To the reader: each result here is what a machine-learned model estimates the named functional would give, not a calculation or measurement. Some random noise has been added.

For substitutional N on the Ge site at the interface of Ge(001) with an overlayer of PdCu (remark: an idealized interface), we find the ML-r2SCAN segregation energy (negative when the best interface site is more stable than a site inside the semiconductor) to be -1.4 eV.
Here the solute segregation energy (energy with the dopant at its preferred interface site less that with it in the semiconductor) for a substitutional Bi atom at an interface site in the Pb/Si(001) stack (remark: an idealized interface) is given by ML-r2SCAN as -2.1 eV.
For an extra Al atom between lattice sites at the SiGe(001) face beneath a layer of Li (remark: an idealized interface), the dopant segregation energy (positive if the dopant prefers the semiconductor interior to every interface site) at the ML-r2SCAN level of theory is -2.57 eV.
Result for an extra S atom between lattice sites in the interfacial region of Hf3Ge2/Si(001) (remark: an idealized interface), ML-r2SCAN level, bulk-to-interface transfer energy (dopant energy at the best interface site minus that in the semiconductor): about -2.4 eV.
The value we adopt for the ML-r2SCAN segregation energy (best interface site versus semiconductor bulk, negative values favour pile-up) of interstitial Mn at the interface of Si(111) with an overlayer of Rh2Si (remark: an idealized interface) is -1.84 eV.
With ML-r2SCAN, the energy of segregation (dopant at the optimal interface site minus dopant in the semiconductor) for one Al atom in place of a host Si atom in the interfacial region of Rh2Si/Si(111) (remark: an idealized interface) is about -1.6 eV.
With exchange and correlation described by ML-r2SCAN, the interfacial segregation energy (energy at the preferred interface site, taking the semiconductor interior as zero) for an interstitial Ag atom at the interface between Gd and SiGe(110) (remark: an idealized interface) is -4.7 eV.
For a single Sb atom replacing Si at the interface of SiGe(110) with an overlayer of Mn5Ge3 (Mn5Si3 type) (remark: an idealized interface), the bulk-to-interface segregation energy expected from ML-r2SCAN is about -1.0 eV.
If ML-r2SCAN is used for the Tl/Si(001) heterointerface hosting the B_Si substitutional defect (remark: an idealized interface), the resulting dopant segregation energy (positive if the dopant prefers the semiconductor interior to every interface site) is -0.2 eV.
ML-r2SCAN | MoSi2 on Ge(111) with Be on a host lattice site at the interface (remark: an idealized interface) | interfacial dopant segregation energy | -0.53 eV
System: the Ti/Ge(110) interface with the Na_i defect (remark: an idealized interface); functional: ML-r2SCAN; interface segregation energy: -0.64 eV.
We consider substitutional S on the Si site at an interface site in the Nb2Se3 (relaxed from COD 2107255)/Si(110) stack (remark: an idealized interface), for which the ML-r2SCAN segregation energy per dopant atom is -2.8 eV.
The ML-r2SCAN number for the segregation energy (best interface site versus semiconductor bulk, negative values favour pile-up) of an interstitial O atom at the plane of contact between RhSi and SiGe(001) (remark: an idealized interface) is -1.01 eV.
ML-r2SCAN predicts the interface segregation energy for the YSi (CrB type)/SiGe(110) interface with an interstitial Ru atom (remark: an idealized interface) to be -2.26 eV.
